# Predictions of a model fitted to DFT for materials that may not exist (not calculations)

tetragonal FeCo3Pd4 (space group I4/mmm, no. 139) was studied in ML-DFT (r2SCAN), where its free-carrier plasma frequency equals 6.12 eV.